Estimated by a model fitted to DFT

Calculations on cubic TiIr3(111) with a cubic YMg(110) overlayer with ML-r2SCAN+rVV10 yield an interfacial work of separation of 3.73 J/m2.

With ML-r2SCAN+rVV10, we obtain for Rh(111)/α-MoB-type MoB(110) (remark: this method has passed no lab check, and failed one on pairs that react) an interfacial work of separation of 4.65 J/m2.

With ML-r2SCAN+rVV10, we obtain for tetragonal IrO2(101) with a hexagonal LaZn5(0001) overlayer an interfacial work of separation of 3.43 J/m2.

Calculations on I4/mmm HfH2(101) on I4/m Nb21S8(100) with ML-r2SCAN+rVV10 yield an interfacial work of separation of 2.64 J/m2.

Calculations on Pmc21 ScAlN2(110) [wurtzite (10-10)] on R-3c InBO3(10-11) with ML-r2SCAN+rVV10 yield an interfacial work of separation of 2.05 J/m2.

Calculations on orthorhombic TiGe2(010) with a hexagonal ThIr5(10-10) overlayer with ML-r2SCAN+rVV10 yield an interfacial work of separation of 3.68 J/m2.

With ML-r2SCAN+rVV10, we obtain for hexagonal AlB2(0001) with an orthorhombic ZrSi(010) overlayer an interfacial work of separation of 2.99 J/m2.

Calculations on hexagonal WC(10-11) with a cubic InTe(111) overlayer with ML-r2SCAN+rVV10 yield an interfacial work of separation of 2.05 J/m2.

With ML-r2SCAN+rVV10, we obtain for cubic CoAl(100) with a cubic PrMg2(100) overlayer an interfacial work of separation of 3.79 J/m2.

With ML-r2SCAN+rVV10, we obtain for R-3m SrSn2As2(0001) on Fm-3m Pb(111) an interfacial work of separation of 0.62 J/m2.

With ML-r2SCAN+rVV10, we obtain for Pnma BaI2(001) on P312 SrGeTeO6(0001) an interfacial work of separation of 1.16 J/m2.

With ML-r2SCAN+rVV10, we obtain for rhombohedral Ni3C(10-14) with a monoclinic NbAs2(20-1) overlayer an interfacial work of separation of 3.33 J/m2.

With ML-r2SCAN+rVV10, we obtain for tetragonal IrO2(110) with a cubic NdTe(100) overlayer an interfacial work of separation of 3.01 J/m2.

Calculations on Pbcn V2C(110) on P-4m2 InGaSb2(100) [zincblende (110)] with ML-r2SCAN+rVV10 (remark: this method failed a lab check: work of separation) yield an interfacial work of separation of 3.25 J/m2.

With ML-r2SCAN+rVV10, we obtain for orthorhombic Cr3C(001) with an orthorhombic YSi(001) overlayer an interfacial work of separation of 3.42 J/m2.

With ML-r2SCAN+rVV10, we obtain for F-43m CdTe(110) on P21/m TiS3(10-1) an interfacial work of separation of 0.32 J/m2.

Calculations on hexagonal YB2(11-20) with an orthorhombic Ag3Sn(100) overlayer with ML-r2SCAN+rVV10 yield an interfacial work of separation of 1.96 J/m2.

With ML-r2SCAN+rVV10, we obtain for orthorhombic PtGeSe(010) with a TaN(11-20) [P-62m] overlayer (remark: this method failed a lab check: work of separation) an interfacial work of separation of 0.56 J/m2.

With ML-r2SCAN+rVV10, we obtain for tetragonal TiAl(110) with an orthorhombic Cu3Sn(001) overlayer an interfacial work of separation of 2.59 J/m2.

Calculations on Fm-3m LaBi(100) on P42/mnm IrO2(100) with ML-r2SCAN+rVV10 yield an interfacial work of separation of 2.57 J/m2.

With ML-r2SCAN+rVV10, we obtain for Fm-3m Ir(111) on I4/mcm W5Si3(100) an interfacial work of separation of 3.75 J/m2.

With ML-r2SCAN+rVV10, we obtain for orthorhombic LaAsTe(001) with a monoclinic Al2O3(100) overlayer an interfacial work of separation of 0.45 J/m2.

Calculations on tetragonal BaTiO3(100) with a trigonal Ti2O(01-11) overlayer with ML-r2SCAN+rVV10 (remark: this method failed a lab check: work of separation) yield an interfacial work of separation of 2.84 J/m2.

With ML-r2SCAN+rVV10, we obtain for orthorhombic Bi2GeO5(100) with an orthorhombic Ir3Si4(100) overlayer (remark: this method failed a lab check: work of separation) an interfacial work of separation of 2.51 J/m2.

Calculations on P63/mmc Ru(10-10) on P4/mmm TaRu(110) with ML-r2SCAN+rVV10 yield an interfacial work of separation of 5.81 J/m2.

With ML-r2SCAN+rVV10, we obtain for P63/mmc Ti2AlC(0001) on Fm-3m NbC(100) an interfacial work of separation of 4.07 J/m2.

Calculations on Cmcm YGe3(010) on R-3m RbTmS2(0001) with ML-r2SCAN+rVV10 (remark: this method failed a lab check: work of separation) yield an interfacial work of separation of 0.42 J/m2.

With ML-r2SCAN+rVV10, we obtain for rhombohedral RbTmO2(10-11) with a trigonal SiTe2(0001) overlayer (remark: this method failed a lab check: work of separation) an interfacial work of separation of 0.38 J/m2.

Calculations on Ce(111)/B-terminated CuAl2-type Ta2B(001) with ML-r2SCAN+rVV10 (remark: this method has passed no lab check, and failed one on pairs that react) yield an interfacial work of separation of 3.47 J/m2.

Calculations on R-3c NaNO3(0001) on Fd-3m Si(111) with ML-r2SCAN+rVV10 yield an interfacial work of separation of 1.6 J/m2.

Calculations on cubic Co2FeAl(111) with a rhombohedral Ti8C5(0001) overlayer with ML-r2SCAN+rVV10 yield an interfacial work of separation of 4.79 J/m2.

Calculations on Pm-3m ErMg(110) on Fd-3m ZrW2(111) with ML-r2SCAN+rVV10 yield an interfacial work of separation of 3.59 J/m2.